Output of a DFT surrogate for real and hypothetical materials (not calculations).

ML-r2SCAN+rVV10 with HSE06 band edges gives a film of calcium(001) on rhombohedral perovskite-type lanthanum aluminate (10$\bar{1}$4) an electron injection barrier of 0.62 eV.
ML-r2SCAN+rVV10 with HSE06 band edges predicts that a film of gallium(010) on spinel-type zinc aluminate (001) has an electron injection barrier of 2.58 eV.
ML-r2SCAN+rVV10 with HSE06 band edges predicts that Ca(111) on YOF(0001) (rhombohedral oxyfluoride structure) has an electron injection barrier of 1.18 eV.
ML-r2SCAN+rVV10 with HSE06 band edges gives a film of magnesium(0001) on rock salt-type barium oxide (001) an electron injection barrier of 0.64 eV.
ML-r2SCAN+rVV10 with HSE06 band edges gives Au(001) on ThO2(111) (fluorite structure) an electron injection barrier of 3.19 eV.
ML-r2SCAN+rVV10 with HSE06 band edges gives a film of palladium(001) on wurtzite-type zinc oxide (10$\bar{1}$0) an electron injection barrier of 0.63 eV.
ML-r2SCAN+rVV10 with HSE06 band edges gives a film of rhodium(111) on lithium metasilicate-type lithium metasilicate (100) an electron injection barrier of 3.65 eV.
ML-r2SCAN+rVV10 with HSE06 band edges predicts that a film of tin(100) on rock salt-type potassium bromide (110) has an electron injection barrier of 2.52 eV.
ML-r2SCAN+rVV10 with HSE06 band edges gives a film of sodium(110) on zircon-type hafnium silicate (100) an electron injection barrier of 1.62 eV.
ML-r2SCAN+rVV10 with HSE06 band edges predicts that a film of zinc(0001) on carbon(111) (diamond type) has an electron injection barrier of 3.74 eV.
ML-r2SCAN+rVV10 with HSE06 band edges predicts that Al3Sc(111) on MgTiO3(10−14) (ilmenite structure) has an electron injection barrier of 0.79 eV.
ML-r2SCAN+rVV10 with HSE06 band edges predicts that a film of aluminum(001) on zirconia(110) (polar orthorhombic hafnia type) has an electron injection barrier of 1.30 eV.
ML-r2SCAN+rVV10 with HSE06 band edges predicts that a film of silver(001) on lithium niobate-type lithium tantalate (11$\bar{2}$0) has an electron injection barrier of 1.14 eV.
ML-r2SCAN+rVV10 with HSE06 band edges predicts that a film of ruthenium aluminide (110) on wolframite-type magnesium tungstate (010) has an electron injection barrier of 0.68 eV.
ML-r2SCAN+rVV10 with HSE06 band edges gives a film of lanthanum(001) on calcite-type calcium carbonate (10$\bar{1}$4) an electron injection barrier of 1.86 eV.
ML-r2SCAN+rVV10 with HSE06 band edges predicts that a film of vanadium(110) on spinel-type zinc gallate (001) has an electron injection barrier of 0.28 eV.
ML-r2SCAN+rVV10 with HSE06 band edges gives a film of molybdenum(110) on olivine-type beryllium aluminate (100) an electron injection barrier of 4.62 eV.
ML-r2SCAN+rVV10 with HSE06 band edges gives a film of nickel(001) on berlinite-type gallium phosphate (01$\bar{1}$2) an electron injection barrier of 2.49 eV.
ML-r2SCAN+rVV10 with HSE06 band edges predicts that Co(0001) on HfSiO4(101) (zircon structure) has an electron injection barrier of 3.73 eV.
ML-r2SCAN+rVV10 with HSE06 band edges predicts that a film of CuAu(101) on Sr-terminated orthorhombic perovskite-type strontium zirconate (101) has an electron injection barrier of 2.33 eV.
ML-r2SCAN+rVV10 with HSE06 band edges predicts that a film of aluminum(001) on rock salt-type barium oxide (001) has an electron injection barrier of 0.49 eV.
ML-r2SCAN+rVV10 with HSE06 band edges gives NiAl(110) on SnO(001) (litharge structure) an electron injection barrier of -0.28 eV.
ML-r2SCAN+rVV10 with HSE06 band edges gives a film of palladium(001) on Mg-terminated cubic perovskite-type potassium magnesium fluoride (001) an electron injection barrier of 5.11 eV.
ML-r2SCAN+rVV10 with HSE06 band edges predicts that a film of antimony(0001) on rhombohedral trifluoride-type aluminum fluoride (01$\bar{1}$2) has an electron injection barrier of 1.79 eV.
ML-r2SCAN+rVV10 with HSE06 band edges gives a film of ruthenium(0001) on lithium niobate-type lithium tantalate (10$\bar{1}$0) an electron injection barrier of 1.59 eV.
ML-r2SCAN+rVV10 with HSE06 band edges gives a film of iridium(001) on gallium oxide (0001) (corundum type) an electron injection barrier of 1.94 eV.
ML-r2SCAN+rVV10 with HSE06 band edges gives a film of zinc(0001) on delafossite-type copper aluminum oxide (01$\bar{1}$2) an electron injection barrier of 1.42 eV.
ML-r2SCAN+rVV10 with HSE06 band edges gives a film of chromium(110) on wolframite-type magnesium tungstate ($\bar{1}$11) an electron injection barrier of 0.73 eV.
ML-r2SCAN+rVV10 with HSE06 band edges gives a film of potassium(110) on zirconia($\bar{1}$11) (baddeleyite type) an electron injection barrier of 0.38 eV.
ML-r2SCAN+rVV10 with HSE06 band edges gives Pt(001) on Si-ended La2SiO5(010) (X1 oxyorthosilicate structure) an electron injection barrier of 3.15 eV.
ML-r2SCAN+rVV10 with HSE06 band edges gives a film of gold(111) on orthorhombic perovskite-type lanthanum scandate (001) an electron injection barrier of 3.26 eV.
ML-r2SCAN+rVV10 with HSE06 band edges predicts that CuPd(110) on LaInO3(010) (orthorhombic perovskite structure) has an electron injection barrier of 2.35 eV.